Output of a DFT surrogate (not calculations)

Compound; Symmetry; System; Functional; Remark; Result
F-43m NiMnSb(111) on Fd-3m Si(110), fit 4; -; -; ML-r2SCAN+rVV10; this method failed a lab check; work of separation 2.83 J/m²
Br solute in hcp Co at 450 K; -; -; ML-r²SCAN; -; free energy of segregation to grain boundaries -1.14 eV
CaNbCd2O5; Ibam; -; ML-r²SCAN; -; hole mass 1.93 m_e
Hf12Pb4W3O15; C2/m; -; ML-r²SCAN; -; predicted band gap 0.00 eV
monolayer BiOCl on NiTe2; -; -; ML-r2SCAN+rVV10; -; unrelaxed work of separation 0.23 J/m²
tetragonal Mo2N (100) deposited on cubic ZnTe (110); -; -; ML-r2SCAN+rVV10 with HSE06 band edges; this method failed a lab check; electron barrier 0.98 eV
4H-SiC with an amorphous Ga0.9Si0.1O1.45 overlayer; -; -; ML-r2SCAN with hybrid band edges; "a learned potential made the glass; this method failed a lab check"; electron barrier -0.79 eV
film of MnLa on amorphous Al2O3; -; -; ML-r²SCAN; a learned potential made the glass; unrelaxed work of separation 2.59 J/m²
CaO; P4/nmm; O vacancy diffusion, ion charge: -2, path: the easiest; ML-HSE06 on a learned potential's paths; -; migration barrier 1.20 eV
MgNi2O4; P2/m; (101) surface plane, from the bulk band edges; ML-r2SCAN+U; -; ionization potential 5.99 eV
CaY2Au4Zn; R-3m; (01-12) surface plane; ML-r²SCAN; -; work function 3.37 eV
Al30.3Si4.6Ti3.5O61.6 glass; -; -; ML-r2SCAN+rVV10; a learned potential made the glass; formation energy -3.19 eV/atom